At the ML-r²SCAN level, Ta2Ca2BaO8 (Cmce) shows an electronic permittivity of 3.26.
According to ML-HSE, gadolinium oxyselenide (C2/c) has an electronic permittivity of 5.19.
At the ML-r²SCAN level, Ta7BaCs7Se16 (P-1) shows an electronic permittivity by r2SCAN of 6.08.
According to ML-HSE, MgZr(PO4)2·4H2O (P-1) has an electronic permittivity of 2.53.
According to ML-HSE, Na7Al2Ga7Te14S3 (R-3) has an electronic permittivity of 5.97.
According to ML-HSE06, on the structure from r2SCAN+U, CrCaO3 (P21/c) has an electronic permittivity of 6.37.
At the ML-HSE level, Cu2WSe4 (I-42m) shows an electronic permittivity of 6.80.
According to ML-r2SCAN+U and HSE06, Rb2Al(H2P2O7)2·2H2O (P-1) has an electronic permittivity of 2.23.
According to ML-HSE06, on the structure from r2SCAN, Nd7Si2CO16 (P21) has an electronic permittivity in HSE06 of 3.56.
According to ML-HSE, V2PtCuO8 (P-3) has an electronic permittivity of 4.76.
According to ML-r²SCAN, Dy2SrO4 (Pnma) has an electronic permittivity of 3.90.
According to ML-r²SCAN, MnYFrSe3 (Cmcm) has an electronic permittivity by r2SCAN of 5.05.
According to ML-HSE, CaLi2OS (P63/mmc) has an electronic permittivity of 3.63.
According to ML-HSEsol, Al5SbAs4 (I-4) has an electronic permittivity of 8.6.
According to ML-HSE, CuLaCaSSe2 (Cmcm) has an electronic permittivity of 6.28.
At the ML-HSE level, La3MgBa2C3O9N3 (R3) shows an electronic permittivity of 3.68.